Estimated by a model fitted to DFT

Compound  Symmetry  System  Theory  Remark  Result
HfO2  Pca21  Mn migration by the interstitial mechanism, polar orthorhombic, charge +2  ML-predicted DFT (r2SCAN)  -  migration barrier 2.71 eV
θ-aluminum(III) oxide  C2/m, No. 12  Cd<sub>Al</sub>–Cl<sub>O</sub>  ML-estimated hybrid DFT (HSE06)  shallow levels aren't counted  transition level ε(0/+) measured from the VBM 0.53 eV
zinc monoxide  -  C<sub>O</sub>–Mg<sub>Zn</sub>  estimated hybrid DFT (HSE06)  shallow levels aren't counted  transition level ε(-/0) measured down from the CBM 0.59 eV
α-quartz silicon(IV) oxide  -  As<sub>O</sub>–F<sub>O</sub>  estimated hybrid DFT (HSE06)  shallow levels aren't counted  transition level ε(+/2+) measured from the VBM 1.48 eV
rutile germanium(IV) oxide  -  W<sub>Ge</sub>–Zr<sub>Ge</sub>  ML-predicted hybrid DFT (HSE06)  -  pair binding energy (positive if bound) for neutral pair from neutral constituents 0.25 eV
gallium monoarsenide  -  Ga<sub>As</sub>–Zr<sub>Ga</sub>  ML-hybrid DFT (HSE06)  shallow levels aren't counted  transition level ε(0/+) measured from the VBM 0.17 eV
zircon-type hafnium(IV) silicate  -  B<sub>Hf</sub>–Ga<sub>Hf</sub>  ML-estimated hybrid DFT (HSE06)  shallow levels aren't counted  transition level ε(0/+) measured from the VBM 0.57 eV
monoclinic ZrO2  P21/c  P on Zr's site next to interstitial Fe  ML-estimated hybrid DFT (HSE06)  -  pair binding energy (positive if bound) for (P<sub>Zr</sub>–Fe<sub>i</sub>)<sup>4+</sup> from P<sub>Zr</sub><sup>+</sup> + Fe<sub>i</sub><sup>3+</sup> 0.46 eV
monoclinic gallium sesquioxide  -  C<sub>O</sub>–Co<sub>i</sub>  ML-estimated hybrid DFT (HSE06)  -  pair binding energy (positive if bound) for Fermi level at the conduction band minimum 1.51 eV
cubic diamond (carbon)  -  Si<sub>C</sub>–Sn<sub>C</sub>  surrogate hybrid DFT (HSE06)  -  pair binding energy (positive if bound) for (Si<sub>C</sub>–Sn<sub>C</sub>)<sup>2+</sup> from Si<sub>C</sub><sup>0</sup> + Sn<sub>C</sub><sup>0</sup> + 2 h⁺ -1.79 eV
gallium mononitride  -  Ga<sub>i</sub>–Ni<sub>i</sub>  ML-predicted hybrid DFT (HSE06)  -  pair binding energy (positive if bound) for Fermi level at the valence band maximum -2.15 eV
cubic Sc2O3  Ia-3  Ta on Sc's site next to Ti on Sc's site  surrogate hybrid DFT (HSE06)  shallow levels aren't counted  transition level ε(0/+) measured down from the CBM 0.92 eV
zincblende boron monoarsenide  -  diffusion of interstitial hafnium, q=+2  estimated DFT (r2SCAN)  -  migration barrier 2.42 eV
indium monophosphide  -  F<sub>P</sub>–V<sub>In</sub>  ML-predicted hybrid DFT (HSE06)  -  pair binding energy (positive if bound) for (F<sub>P</sub>–V<sub>In</sub>)<sup>0</sup> from F<sub>P</sub><sup>2+</sup> + V<sub>In</sub><sup>2-</sup> 2.58 eV
rutile (titanium(IV) oxide)  -  Cl<sub>i</sub>–Co<sub>i</sub>  ML-hybrid DFT (HSE06)  shallow levels aren't counted  transition level ε(-/0) measured from the VBM 3.16 eV
zincblende SiGe  F-43m, No. 216  O<sub>Ge</sub>–Sn<sub>Ge</sub>, chemically ordered alloy  ML-predicted hybrid DFT (HSE06)  -  pair binding energy (positive if bound) for (O<sub>Ge</sub>–Sn<sub>Ge</sub>)<sup>0</sup> from O<sub>Ge</sub><sup>0</sup> + Sn<sub>Ge</sub><sup>0</sup> 0.48 eV
ceria (ceric oxide)  Fm-3m, No. 225  Cl<sub>O</sub>–N<sub>O</sub>  surrogate hybrid DFT (HSE06)  -  pair binding energy (positive if bound) for Fermi level in the middle of the gap 0.42 eV
tetragonal tin(II) oxide  -  diffusion of interstitial nitrogen, q=0  ML-estimated DFT (r2SCAN)  -  migration barrier 1.21 eV
elemental silicon  -  vanadium at a substitutional site complexed with oxygen in an interstitial position  ML-predicted hybrid DFT (HSE06)  shallow levels aren't counted  transition level ε(-/0) measured from the VBM 1.09 eV
aluminium nitride  -  Fe<sub>Al</sub>–Ti<sub>Al</sub>  ML-predicted hybrid DFT (HSE06)  shallow levels aren't counted  transition level ε(-/0) measured from the VBM 4.06 eV
beta-trisilicon tetranitride  P6<sub>3</sub>/m, No. 176  Re<sub>Si</sub>–K<sub>i</sub>  surrogate hybrid DFT (HSE06)  -  pair binding energy (positive if bound) for (Re<sub>Si</sub>–K<sub>i</sub>)<sup>-</sup> from Re<sub>Si</sub><sup>2-</sup> + K<sub>i</sub><sup>+</sup> 2.07 eV
fluorite calcium difluoride  -  Se<sub>F</sub>–Co<sub>i</sub>  ML-estimated hybrid DFT (HSE06)  -  pair binding energy (positive if bound) for (Se<sub>F</sub>–Co<sub>i</sub>)<sup>0</sup> from Se<sub>F</sub><sup>-</sup> + Co<sub>i</sub><sup>+</sup> 1.18 eV
bixbyite In2O3  Ia-3  Fe on In's site next to interstitial N  estimated hybrid DFT (HSE06)  -  pair binding energy (positive if bound) for (Fe<sub>In</sub>–N<sub>i</sub>)<sup>+</sup> from Fe<sub>In</sub><sup>0</sup> + N<sub>i</sub><sup>+</sup> 0.62 eV
zirconium(IV) silicate  I4<sub>1</sub>/amd, No. 141  Mg<sub>Si</sub>–W<sub>Zr</sub>  surrogate hybrid DFT (HSE06)  -  pair binding energy (positive if bound) for neutral pair from neutral constituents 6.01 eV
wurtzite beryllium monoxide  -  diffusion of interstitial tantalum, q=+2  ML-DFT (r2SCAN)  -  migration barrier 1.98 eV
rhombohedral LaAlO3  R-3c  F on O's site next to K on Al's site  ML-hybrid DFT (HSE06)  -  pair binding energy (positive if bound) for neutral pair from neutral constituents 4.86 eV
hafnium zirconate  Pc, No. 7  Li<sub>Hf</sub>–Ta<sub>Hf</sub>, chemically ordered alloy  ML-predicted hybrid DFT (HSE06)  shallow levels aren't counted  transition level ε(+/2+) measured down from the CBM 5.09 eV
4H-carborundum  -  Au<sub>Si</sub>–N<sub>i</sub>  surrogate hybrid DFT (HSE06)  -  pair binding energy (positive if bound) for neutral pair from neutral constituents 1.98 eV
2H-moly disulfide  P6<sub>3</sub>/mmc, No. 194  Se<sub>S</sub>–Ni<sub>i</sub>  ML-hybrid DFT (HSE06)  shallow levels aren't counted  transition level ε(0/+) measured from the VBM 0.72 eV
YOF  R-3m  W migration by the vacancy mechanism, rhombohedral, on Y's site, paired with a vacancy of Y, charge 0  ML-predicted hybrid DFT (HSE06)  -  migration barrier 3.52 eV
2H-tungsten(IV) selenide  -  Ti<sub>W</sub>–Ti<sub>W</sub>  estimated hybrid DFT (HSE06)  -  pair binding energy (positive if bound) for neutral pair from neutral constituents 0.11 eV
ZnTe  F-43m  Ta migration by the vacancy mechanism, zinc-blende, on Zn's site, paired with a vacancy of Zn, charge -2  ML-estimated DFT (r2SCAN)  -  migration barrier 1.54 eV